A machine-learned model estimated all of the following values to approximate the stated functional; they are not calculations or measurements. Some random noise has been added.

The short answer is that the ML-estimated HSE06 binding energy E_b (neutral defects, positive = bound) for the Au interstitial paired with Te replacing O in ceria (CeO2) (Fm-3m) is 1.0 eV.
In this work, the binding energy for neutral pair from neutral constituents (positive = bound) for the C-H pair (Cᵢ–H_Se) in 2H-tungsten diselenide (P6₃/mmc) at the ML-estimated HSE06 level is 3.1 eV.
For Ni in an interstitial position next to Sc on the In site in bixbyite indium(III) oxide, ML-estimated HSE06 gives the pairing energy (neutral pair from neutral constituents, energy cost of separating the pair) as about 0.6 eV.
The predicted binding energy of the complex (neutral defects, isolated defects minus complex) for N at the Sb position adjacent to Sn at the Ga position in GaSb, using ML-estimated HSE06, is 0.41 eV.
For a Cl_O-Se_O pair in C-type Y2O3, the Eb for neutral pair from neutral constituents (> 0 is attractive) at the ML-estimated HSE06 level of theory is 0.59 eV.
